Surrogate-model predictions

ordered ferroelectric Hf₀.₅Zr₀.₅O₂, interstitial Sc (Scᵢ) diffusion, q=+1
functional: surrogate r2SCAN meta-GGA
migration barrier: 2.11 eV

corundum aluminum(III) oxide, interstitial Zn (Znᵢ) diffusion, q=0
functional: ML-predicted r2SCAN meta-GGA
migration barrier: 1.52 eV

zinc-blende ZnS, vacancy-mediated I diffusion on the S sublattice, q=+3
functional: ML-r2SCAN meta-GGA
migration barrier: 1.8 eV

BeO (space group P63mc), As migration by the interstitial mechanism, wurtzite, charge -1
functional: ML-HSE06 hybrid DFT
migration barrier: 1.23 eV